Predictions of a model fitted to DFT for known or invented materials (not calculations).

Q: What does ML-r2SCAN+rVV10 give for Ge2SiP3 (Cmc21)?
A: The predicted rate of change of the minimum vertical gap with the natural logarithm of volume is 2.84 eV.